# ML estimates for materials that may not exist

[ML-DFT (r2SCAN)] SrAu2Mg2 (space group Pnma, #62), (1 2 0) surface plane: surface energy = 0.78 J m⁻²
[ML-DFT (r2SCAN)] Hf8Bi (space group R-3, #148), (2-1-13) surface plane: surface energy = 1.60 J m⁻²
[ML-DFT (r2SCAN)] Mg18Cd5GeTe24 (space group P2, #3), (3 0 -1) surface plane: surface energy = 0.34 J m⁻²
[ML-DFT (r2SCAN)] Co3IrSb12 (space group R-3, #148), (0001) surface plane: surface energy = 0.90 J m⁻²
[ML-DFT (r2SCAN)] Ag3GdCl2Br4 (space group P21/c, #14), (0 0 1) surface plane: surface energy = 0.14 J m⁻²
[ML-DFT (r2SCAN)] beta-Au2CuAl, (2 1 1) surface plane: surface energy = 1.18 J m⁻²
[ML-DFT (r2SCAN)] Pb5Hf4ZrO15 (space group R3c, #161), (10-14) surface plane: surface energy = 1.14 J m⁻²
[ML-r²SCAN+rVV10] Ag2YBiTe4 (space group P2/m, #10), (1 0 -2) surface plane: surface energy = 0.44 J m⁻²
[ML-r²SCAN+rVV10] MnBe2Te3 (space group Cmc21, #36), (0 1 0) surface plane: surface energy = 0.46 J m⁻²
[ML-r²SCAN+rVV10] La2YSnN (space group P4/mmm, #123), (2 0 1) surface plane: surface energy = 1.13 J m⁻²
[ML-DFT (r2SCAN)] MgZr3N (space group Pm-3m, #221), (2 2 1) surface plane: surface energy = 1.97 J m⁻²
[ML-DFT (r2SCAN)] K3AuGe4 (space group Pmmn, #59), (0 1 0) surface plane: surface energy = 0.25 J m⁻²